# Surrogate-model predictions for materials that may not exist

1. FeBe (Pm-3m), (310) surface: ML-r2SCAN vacuum work function 4.30 eV
2. cubic Si(111)/monoclinic YNbO4(010): ML-r2SCAN+rVV10 with HSE06 band edges valence band offset of the film with respect to the substrate 4.00 eV
3. WAl2O3 (No. 139): ML-r2SCAN formation enthalpy -2.29 eV atom⁻¹
4. a-Si0.63Ta0.37O2.185: ML-r2SCAN (remark: a learned potential made the glass) static relative permittivity 7.23
5. In0.6875Al0.0625Ga0.25As/InAlP (In content 56.25%) heterojunction (substrate: GaAs(001)): ML-HSE06 + spin-orbit coupling (remark: this method failed a lab check) conduction band offset of the second layer with respect to the first layer 0.66 eV
6. LuHCl bilayer: ML-r2SCAN+rVV10 (remark: this method failed a lab check) separation energy per unit area 0.236 J/m2
7. ScNa2O4 (No. 70): ML-r2SCAN+U bulk modulus B 58 GPa
8. Pt solute in W at 500 K: ML-r2SCAN GB segregation free energy -1.76 eV